Surrogate-model predictions

With ML-predicted r2SCAN+rVV10, we obtain for rock salt-structured SrO(001) with a CuAu(101) overlayer (remark: this method failed a lab check: a work of adhesion's change between two substrates) an interface separation energy of 0.9 J/m^2.
With ML-predicted r2SCAN+rVV10, we obtain for Pnma TiSi(110) on P213 PdGa(100) a work of separation per unit area of 2.4 J/m^2.
With ML-predicted r2SCAN+rVV10, we obtain for I4/mcm V5Si3(100) on P213 RuSi(100) (remark: this method failed a lab check: work of separation) a work of separation per unit area of 5.1 J/m^2.
Calculations on tungsten carbide-structured MoC(10−10) with a Co(0001) overlayer with ML-predicted r2SCAN+rVV10 (remark: this method has passed no lab check, and failed one on pairs that react) yield an interface separation energy of 4.7 J/m^2.